Approximate values from a learned model for real and hypothetical materials (not calculations)

| crystal | space group | system | functional | remark | result |
|---|---|---|---|---|---|
| BaFeGaNSr | P2_1/m, No. 11 | - | ML-r2SCAN+rVV10 | - | bulk modulus K 42.7 GPa |
| crystalline TaZr/amorphous Al2O3 | - | - | ML-r2SCAN meta-GGA | a learned potential made the glass | unrelaxed work of adhesion 3.73 J/m² |
| B5H2LiO9 | P1, No. 1 | - | ML-r2SCAN meta-GGA | - | conduction-band effective mass 0.64 mₑ |
| AgPb/amorphous HfO2 | - | - | ML-r2SCAN meta-GGA | a learned potential made the glass | unrelaxed work of adhesion 0.25 J/m² |
| amorphous Ta0.7Ho0.3O2.2 on 4H-SiC | - | - | ML-r2SCAN with hybrid band edges | a learned potential made the glass; this method failed a lab check; 4f levels left out | electron tunneling barrier 0.32 eV |
| U2Mn2Si2O11 | I41/amd | - | ML-r2SCAN+U, with HSE06's ε∞ | - | ε(0) 14.3 |
| Co3(PO4)2 | P21/c | - | ML-r2SCAN+U and HSE06 | - | ε(0) 7.1 |
| Fr8ZnCdNi6F24 | R-3m | at 300 K | ML-r2SCAN+U | - | lattice contribution to thermal conductivity in the isotopically pure limit 1.34 W/(m K) |
| Tl (0001)/orthorhombic perovskite-type NaTaO3 (120) stack | - | - | ML-r2SCAN+rVV10 | this method failed a lab check | ideal work of separation 0.31 J/m² |
| body-centered cubic rhenium | - | single zirconium impurity atom | ML-r2SCAN meta-GGA | - | heat of solution with respect to the pure elemental solute -0.29 eV |
| BaLaP2 | P-62m | Sn on P's site | ML-r2SCAN+rVV10 with HSE06 band edges | further charges may be stable | E(0/−) - E_VBM 0.61 eV |
| lithium indium disulfide | I-42d, No. 122 | - | ML-DD-RSH-CAM | - | predicted E_g 4.13 eV |